Task: estimate the ML-r2SCAN+rVV10 with HSE06 band edges result for a C-on-Al substitution (C_Al) in AlP₃Sr₃ in Cmce (remark: further charges may be stable).
Answer: transition level ε(0/−1) measured down from the CBM 0.23 eV

Q: What does ML-r2SCAN+rVV10 with HSE06 band edges give for a Te antisite on the Cd site (Te_Cd) in Cd₆Hg₄Se₅Te₅ in P4̄m2 (remark: further charges may be stable)?
A: The transition level ε(0/−1) measured down from the CBM is 0.01 eV.

Q: What does ML-HSE06 give for a N-on-O substitution (N_O) in tetragonal arsenic anhydride (remark: further charges may be stable)?
A: The transition level ε(0/−1) measured down from the CBM is 1.41 eV.

Task: estimate the ML-HSE06 result for Zn on Hf's site in Y4Hf3O12 in P-1 (remark: further charges may be stable).
Answer: transition level ε(0/−1) measured down from the CBM 4.86 eV

Q: What does ML-r2SCAN with HSE06 band edges give for Ti on Zr's site in ZrS2 in Pbcn (remark: further charges may be stable)?
A: The transition level ε(0/−1) measured down from the CBM is 0.28 eV.

Task: estimate the ML-r2SCAN with HSE06 band edges result for Cu vacancy in Nd2Cu2O2TeS in P4mm (remark: further charges may be stable; 4f levels left out).
Answer: transition level ε(0/−1) measured down from the CBM 2.26 eV

Task: estimate the ML-DD-RSH-CAM result for the Br self-interstitial (Brᵢ) in Suzuki-type Br₈MgNa₆ (remark: further charges may be stable).
Answer: transition level ε(0/−1) measured down from the CBM 3.62 eV

Q: What does ML-r2SCAN with HSE06 band edges give for an As-on-S substitution (As_S) in Ag₂GeS₄Zn in I4̄ (remark: further charges may be stable)?
A: The transition level ε(0/−1) measured down from the CBM is 0.89 eV.

Task: estimate the ML-DD-RSH-CAM result for a Co-on-Sn substitution (Co_Sn) in Cu₆Se₈SnW in F4̄3m (remark: further charges may be stable).
Answer: transition level ε(0/−1) measured down from the CBM 0.85 eV

Q: What does ML-HSE06 give for a Li-on-Hg substitution (Li_Hg) in HgTe₃Zn₂ in Cc (remark: further charges may be stable)?
A: The transition level ε(0/−1) measured down from the CBM is 1.44 eV.

Task: estimate the ML-r2SCAN+rVV10 with HSE06 band edges result for an O-on-Te substitution (O_Te) in AlCu₂GaTe₄ in I4̄ (remark: further charges may be stable).
Answer: transition level ε(0/−1) measured down from the CBM 0.48 eV

Task: estimate the ML-r2SCAN with HSE06 band edges result for a Bi vacancy (V_Bi) in AlBi₃N₄ in Pm (remark: further charges may be stable).
Answer: transition level ε(0/−1) measured down from the CBM 0.63 eV

Task: estimate the ML-r2SCAN+rVV10 with HSE06 band edges result for a Si-on-P substitution (Si_P) in In₂P₂Sr in P6₃/mmc (remark: further charges may be stable).
Answer: transition level ε(0/−1) measured down from the CBM 1.02 eV

Q: What does ML-HSE06 give for a Mn-on-Sb substitution (Mn_Sb) in Sb₂S₃ (diantimony trisulfide) in C2/m (remark: further charges may be stable)?
A: The transition level ε(0/−1) measured down from the CBM is 1.33 eV.

Q: What does ML-r2SCAN with HSE06 band edges give for Sn on Mg's site in Cu2MgSnSe4 in Pmn21 (remark: further charges may be stable)?
A: The transition level ε(0/−1) measured down from the CBM is 0.01 eV.

Task: estimate the ML-HSE06 result for a C-on-Te substitution (C_Te) in CaSrTe₄ in P4/nbm (remark: further charges may be stable).
Answer: transition level ε(0/−1) measured down from the CBM 0.50 eV

Q: What does ML-DD-RSH-CAM give for an As vacancy (V_As) in AsMg₂P₃Sn₂ in C2 (remark: further charges may be stable)?
A: The transition level ε(0/−1) measured down from the CBM is 0.90 eV.

Task: estimate the ML-HSE06 result for C on P's site in Sr4GeP4 in P42/nmc (remark: further charges may be stable).
Answer: transition level ε(0/−1) measured down from the CBM 0.24 eV

Q: What does ML-r2SCAN with HSE06 band edges give for Li on Zn's site in ZnS in P63mc (remark: further charges may be stable)?
A: The transition level ε(0/−1) measured down from the CBM is 3.16 eV.

Q: What does ML-r2SCAN with HSE06 band edges give for Pd on P's site in ZnP2 in P21/c (remark: further charges may be stable)?
A: The transition level ε(0/−1) measured down from the CBM is 0.51 eV.

Q: What does ML-HSE06 give for a Na antisite on the Ga site (Na_Ga) in GaNaSn in F4̄3m (remark: further charges may be stable)?
A: The transition level ε(0/−1) measured down from the CBM is 0.29 eV.

Q: What does ML-r2SCAN with HSE06 band edges give for a N-on-O substitution (N_O) in O₄SiSn₂ in C2 (remark: further charges may be stable)?
A: The transition level ε(0/−1) measured down from the CBM is 2.14 eV.

Q: What does ML-HSE06 give for a Li-on-Ca substitution (Li_Ca) in CaH₄Na₂ in I4/mmm (remark: further charges may be stable)?
A: The transition level ε(0/−1) measured down from the CBM is 3.00 eV.

Task: estimate the ML-r2SCAN with HSE06 band edges result for a Ge-on-Sb substitution (Ge_Sb) in PdSbSc in F4̄3m (remark: further charges may be stable).
Answer: transition level ε(0/−1) measured down from the CBM 0.42 eV